# Surrogate-model predictions for possibly hypothetical materials (not first-principles results)

[ML-DD-RSH-CAM] c-boron nitride, substitutional Rh impurity at the B site (remark: further charges may be stable): acceptor ionization energy (0/1−) = 4.52 eV
[ML-r2SCAN] LiBe4V3N8 in P-4 (remark: without LO-TO splitting): highest optical phonon frequency at Γ = 951 1/cm